Estimates, from a fitted model

For each compound: ML-estimated elastic constant C13 [gigapascals]; ML-estimated bulk modulus [GPa]
Na3TlCl6 | 13.9, 18
LiO4RbTe | 25.0, 40
Rh0.75Pd0.25 | 184, 240
Sn0.1Hg0.9Cl | 16.2, 23
AlB2Mo5 | 174, 260
hexagonal gallium monoxide (P6_3/mmc, #194) | 43.0, 79
Sc0.2Ga0.8N | 115, 180
Na4Mn7Cl18 | 15.6, 24
KLiO4Se | 19.4, 28
Pb0.95Ba0.05S1.968 | 30.2, 47
C2MgO6Sr | 55, 80
AsErO4 | 94, 140
CaFeN2O6 | 38.7, 49
F14Ni4Sr3 | 63, 75
hexagonal Mg0.95Ga0.05 (P6_3/mmc, #194) | 21.9, 37
CuGd3O4P | 80, 130
Na2O8PbSe2 | 31.0, 45
hexagonal GeRe3 (P6_3/mmc, #194) | 206, 300
F2 | 2.73, 4.0
zircon-type titanium orthosilicate | 160, 220
rhombohedral Be2GeSe4 (R-3, #148) | 35.3, 54
Cd0.96Al0.04 | 38.1, 48
Mn3.15Sn0.85 | 32.3, 71
Co8Mo5 | 139, 250
Sr3CaF5Cl3 | 43.1, 60
CdP8 | 29.2, 48
tetragonal AgBS2 (I-42d, #122) | 81, 90
Rb2Na4Cd2O5 | 30.9, 47
lithium potassium tungstate | 18.4, 25
Rb0.04K0.96N3 | 11.4, 19
Al7Ag3Te6S6 | 34.9, 47